amorphous B48N42O10 at 2.552 g/cm³; ML-r²SCAN (remark: a learned potential made the glass); εs: 6.80
amorphous Fe52Hf37Nb11 oxide; ML-r²SCAN (remark: a learned potential made the glass); εs: 18.2
amorphous Ge18Te17S65 (at.%); ML-r²SCAN (remark: a learned potential made the glass); εs: 8.3
amorphous Sn48Al35In17 oxide; ML-r²SCAN (remark: a learned potential made the glass); εs: 13.0
amorphous HfO2–Nb2O5–P2O5 (71 mol% HfO2, 17.4 mol% Nb2O5, 11.6 mol% P2O5); ML-r²SCAN (remark: a learned potential made the glass); εs: 15.1
amorphous Si50B30Y10Ta10 oxide; ML-r²SCAN (remark: a learned potential made the glass); εs: 5.73
amorphous Sb31P30Te39; ML-r²SCAN (remark: a learned potential made the glass); εs: 41.0
amorphous Nb66Ti34 oxide; ML-r²SCAN (remark: a learned potential made the glass); εs: 26.8
amorphous Hf61Al30Ta9 oxide; ML-r²SCAN (remark: a learned potential made the glass); εs: 16.3
amorphous Hf43C41Li16 oxide; ML-r²SCAN (remark: a learned potential made the glass); εs: 11.5
amorphous SiO2–P2O5 (98 mol% SiO2, 2 mol% P2O5); ML-r²SCAN (remark: a learned potential made the glass); εs: 3.80
amorphous As29Ge29Te42; ML-r²SCAN (remark: a learned potential made the glass); εs: 22.5
amorphous HfO2–Sc2O3–MgO (87.1 mol% HfO2, 7.5 mol% Sc2O3, 5.4 mol% MgO); ML-r²SCAN (remark: a learned potential made the glass); εs: 19.2
amorphous ZnO–TiO2–La2O3 (62.1 mol% ZnO, 32.6 mol% TiO2, 5.3 mol% La2O3); ML-r²SCAN (remark: a learned potential made the glass); εs: 19.5
amorphous Si57Se43 (at.%); ML-r²SCAN (remark: a learned potential made the glass); εs: 8.7
amorphous Ca80Zr11Hf5Ti4 oxide; ML-r²SCAN (remark: a learned potential made the glass); εs: 15.4